TiGe (P6/mmm)
functional: ML-DFT-r2SCAN
first (lowest) plasmon energy: 18 eV

amorphous hafnium lanthanum oxynitride (La/(Hf+La) = 0.09, N/(N+O) = 0.55)
functional: ML-r2SCAN+rVV10
remark: a learned potential made the glass
average cation coordination number: 5.9

monoclinic RbMnIBr2 (P21/m, monoclinic)
functional: ML-r2SCAN+U+rVV10
energy separation to the next valence band of the same spin: 0.01 eV

orthorhombic LuScTe3 (Ibca, orthorhombic), Zr_Sc defect, in the growth environment that most promotes this defect
functional: ML-r2SCAN with HSE06 band edges
remark: further charges may be stable
formation energy (charge +1, Fermi level at VBM): -0.3 eV

orthorhombic CaInCrF6 (Fddd, orthorhombic)
functional: ML-r2SCAN+U
lattice vibrational free energy at 1000 K: -325 meV/atom

cubic CaPb3S4 (Pm-3m, cubic)
functional: ML-DFT-HSE06
estimated smallest valence-to-conduction band separation at the same k-point: 0.8 eV

monoclinic Al3Ag2Bi3Cl4O8 (P2, monoclinic)
functional: ML-r2SCAN shifted to the HSE06 gap
linear absorption coefficient (direct transitions, 589 nm): 0 per μm

SrCaAu2 (P4/mmm)
functional: ML-DFT-r2SCAN
E_coh with spin-orbit coupling: 3.5 eV atom⁻¹